Surrogate-model predictions for real and hypothetical materials (not simulated directly):

Task: estimate the ML-HSE06 + SOC result for the AlAs1−xPx (x = 0.75)/Al0.5625Ga0.4375As0.8125P0.1875 heterojunction (substrate: AlAs0.5625P0.4375(001)) (remark: this method failed a lab check).
Answer: hole barrier from the first layer into the second -0.53 eV